According to ML-DFT-r2SCAN, Ca12FeSn3I2O2 (P-4m2) has an interband ε2 (5 eV) of 5.04. At the ML-r2SCAN+rVV10 level, Y3In3CrSe8 (R-3m) shows an interband ε2 (5 eV) of 10.2.